ML estimates

Compound	Symmetry	Theory	Remark	Result
Hf$_{3}$AlN(001) (Cmcm) on a trinickel phosphide (100) (I$\bar{4}$) substrate, coincidence cell 3	-	ML-r²SCAN+rVV10	this method failed a lab check	work of separation (WoS) 4.11 J/m^2
BaMg$_{6}$In$_{2}$	P4/mmm	ML-r2SCAN	-	estimated band gap 0.00 eV
Co$_{2}$Mg$_{2}$Ga	Immm	ML-r2SCAN	-	formation enthalpy -0.05 eV per atom
a-Hf–Ta–Sr–Nb–O (10.1 at.% Hf, 8.8 at.% Ta, 8.8 at.% Sr, 6.1 at.% Nb and 66.2 at.% O)	-	ML-r²SCAN+rVV10	a learned potential made the glass	Young's modulus of elasticity 86 GPa